The (010) surface of W2Ta3Si3 (space group No. 72) was studied in ML-DFT (r2SCAN), where its surface energy equals 2.58 J/m².